Properties predicted by machine learning for known or invented materials:

According to ML-DFT-r2SCAN, a (110) slab of Ca₄SnO₂ (No. 62) has a WF of 2.62 eV.